Output of a DFT surrogate for materials that may not exist (not calculations):

formula, space group, method, workfunction [eV]
(110) La2 N3 Ti1 surface, No. 15, ML-DFT (r2SCAN), 2.4